Values estimated by a neural network for possibly hypothetical materials (not first-principles results).

CrBO3 [Pnma, #62] was studied in ML-r²SCAN+U and HSE06, where its static dielectric constant κ equals 8.

Within ML-r2SCAN meta-GGA, CaAg4O6 [C2/m] is found to have a compression modulus of 78 GPa.

Within ML-r2SCAN meta-GGA, Ir6VTi4Mg [P6_3/mmc, #194] is found to have a plasma frequency of 2.9 eV.

Pm-3m ThRh3(100) on P63mc CdBr2(0001) was studied in ML-r²SCAN+rVV10 with HSE06 band edges (remark: this method failed a lab check), where its ΦBn equals 0.3 eV.

Within ML-r²SCAN+rVV10 with HSE06 band edges, KAs (001) (P2_12_12_1) grown on PZT 50/50 (110) (I4mm) [perovskite (100)] is found to have a ΔEv (KAs relative to Pb2ZrTiO6) of 2.4 eV.

Within ML-r2SCAN meta-GGA, a-W72P28 (remark: a learned potential made the glass) is found to have an energy of formation of 0.1 eV per atom.

non-crystalline La2O3-Nb2O5 (molar ratio 56:44) was studied in ML-r²SCAN+rVV10 (remark: a learned potential made the glass), where its mass density ρm equals 5.6 g/cc.

the Ga0.25In0.75As–Al0.0625Ga0.9375P0.6875Sb0.3125 heterointerface, strained to Al0.5Ga0.5As (001) was studied in ML-HSE06 + SOC (remark: this method failed a lab check), where its ΔEv (In0.75Ga0.25As relative to Al0.0625Ga0.9375P0.6875Sb0.3125) equals 0.1 eV.

Within ML-r²SCAN+rVV10 with HSE06 band edges, gold (111) (Fm-3m) on silver aluminum sulfide (110) (I-42d) (remark: this method failed a lab check) is found to have a ΦBn of 1.6 eV.

The (100) surface of Ba6CrGa3CuO12 [P-1] (from the bulk band edges) was studied in ML-r2SCAN meta-GGA, where its E_vac − E_VBM equals 2.8 eV.

non-crystalline Te62Ge20Ga18 was studied in ML-r²SCAN+D3 (remark: a learned potential made the glass), where its ΔEf equals -0.1 eV per atom.

Within ML-r2SCAN meta-GGA, non-crystalline P41B26Ga21H12 (density 2.786 g/cm³) (remark: a learned potential made the glass) is found to have a static dielectric constant of 18.

Within ML-r2SCAN meta-GGA, Ge16S7 [I-43m, #217] (300 K) is found to have a lattice thermal conductivity κ_pure of isotopically pure material of 3 W/m-K.

Within ML-r²SCAN+rVV10 with HSE06 band edges, Sn on Bi's site in Ba2BiInS5 [Cmc21] (in the growth that favours it most) (remark: further charges may be stable) is found to have a defect formation enthalpy with the Fermi energy at midgap of 0.3 eV.

a ZrRu/silicon (111) Schottky junction was studied in ML-r2SCAN meta-GGA, where its interface energy E_int equals 0.4 J m⁻².

magnesium chloride (0001) (P-3m1) grown on cuprous oxide (110) (Pn-3m) was studied in ML-r²SCAN+rVV10 with HSE06 band edges, where its ΔEv (MgCl2 relative to Cu2O) equals -4.8 eV.

Within ML-HSE06 hybrid DFT, an Am2Ba9S12(11-1) slab [C2/m, #12] (from the bulk band edges) is found to have an E_vac − E_VBM of 4.5 eV.

Within ML-HSE06 hybrid DFT, CuC2S2O6F6 [P-1] is found to have a predicted band gap of 4.2 eV.

Within ML-r²SCAN+U, Sr3Fe2C6O18 [R-3c, #167] (300 K) is found to have a lattice thermal conductivity κ_pure of isotopically pure material of 1.5 W/m-K.

Within ML-r2SCAN meta-GGA, SnIn4Au3Sr2 [I-4, #82] is found to have a plasma frequency of 4.6 eV.

Within ML-r2SCAN meta-GGA, Ga4Sr35Si29 [P4/mmm, #123] is found to have a direction-averaged coefficient of linear thermal expansion (CLTE) at room temperature of 14 10⁻⁶/K.

non-crystalline SnO2-MgO-PbO-P2O5 (molar ratio 48.4:22.6:21.5:7.5) was studied in ML-r²SCAN+rVV10 (remark: a learned potential made the glass), where its mass density ρm equals 5.9 g/cc.

Within ML-r2SCAN meta-GGA, YIrPtGe2 [P4/nmm] is found to have a predicted band gap of 0.0 eV.

Within ML-r²SCAN+rVV10, 2L-RbF(H2O)2 (remark: this method failed a lab check) is found to have an interlayer separation energy of 0.55 J m⁻².